Estimates, from a fitted model

# ML-estimated energy gap [electron volts]; ML-estimated Debye temperature Θ_D [K]; ML-estimated thermal conductivity [W m⁻¹ K⁻¹]; ML-estimated melting temperature [kelvin]; ML-estimated high-frequency dielectric constant
Br1 H5 N3 Na1 Si6 = 2.94 350 3.77 780 4.32
Na2NiSn3S8 (sodium nickel tin sulfide) = 1.53 240 1.13 960 5.8
SrPrCu0.98Ag0.02Se3 = 1.95 230 1.15 1500 6.6
Zn0.95Ga0.05P0.06Se0.94 = 2.43 280 5.5 1600 6.2
As3 Gd1 Zn3 = 0.53 280 2.62 1400 14.2
Nb2 S3 Te1 V1 Zn1 = 0.44 320 2.28 1600 15.4
Ge2Se0.6SO0.4 = 1.52 230 0.98 790 9.7
Cs3Ge (cesium germanide) (Fm-3m, cubic) = 1.06 85 0.55 610 7.9
Cu1.93Ni0.07O (copper nickel oxide) = 2.34 190 4.30 1500 6.9
LuCrO3.96N0.04 = 1.31 400 4.03 1800 4.82
Li2MgGeS4 (Pc) = 3.41 350 4.21 1200 4.19
Ga1.34Sb0.66Te0.3 = 0.67 240 4.61 870 14.9
KHoZnSe3 (potassium holmium zinc selenide) (Cmcm, orthorhombic) = 2.53 200 1.33 1400 5.3
Y3AgSnTe7 = 0.85 190 0.68 1300 10.0
BiCeS3 = 0.87 230 0.73 1500 10.0
I4 Nb1 O1 Tl1 = 1.25 120 0.478 690 7.1
Si0.026Ge0.966Al0.0056Sn0.0024 (Fd-3m, cubic) = 0.72 360 13.6 970 16.2
Zn0.94Hg0.06GaAlS4 = 3.77 340 2.52 1400 5.0
IrCeSe4 (iridium cerium selenide) = 0.77 220 2.52 1500 12.7
C1 Cl3 Tl1 = 4.39 130 0.58 410 3.30
Cd4SiSe5.85S0.15 = 2.06 190 1.21 1300 6.3
K3 Pr1 Sb2 Se8 = 1.60 160 0.61 940 6.0
Cd1 N2 Si1 = 3.15 560 14.3 1900 4.96
Al2 Ge1 Na2 O6 (Cc, monoclinic) = 5.37 500 3.26 1500 2.45